Values estimated by a neural network for possibly hypothetical materials (not first-principles results)

With ML-r²SCAN, we obtain for Ni3InAs (Pmmn) a free-carrier plasma frequency of 4.2 eV.

Calculations on Co6Fe2PtV3 (Fm-3m) with ML-r²SCAN yield a free-carrier plasma frequency of 2.8 eV.

With ML-r2SCAN, from the Fermi surface, we obtain for Cr2O (P4/nmm) an average plasma frequency of 2.7 eV.

Calculations on SSb2Y3 (P2_12_12) with ML-r²SCAN yield a free-carrier plasma frequency of 2.8 eV.

Calculations on Ca2CrPt3 (R-3m) with ML-r²SCAN yield a free-carrier plasma frequency of 3.1 eV.

Calculations on C2TlZr4 (P6_3/mmc) with ML-r²SCAN yield a free-carrier plasma frequency of 3.4 eV.

Calculations on B2BaIr3 (P6/mmm) with ML-r²SCAN yield a free-carrier plasma frequency of 4.1 eV.

With ML-r²SCAN, we obtain for CaGa3Mg2 (Cmcm) a free-carrier plasma frequency of 4.3 eV.